| Formula | Symmetry | Method | Result |
|---|---|---|---|
| Zn₄Pt₅Nb | #123 | ML-DFT (r2SCAN) | elastic constant (C44) 100.8 GPa |
| Fr2BaP2O7 | I4/mmm | ML-DFT (r2SCAN) | hole mass (in the ab plane) 3.9 m_e |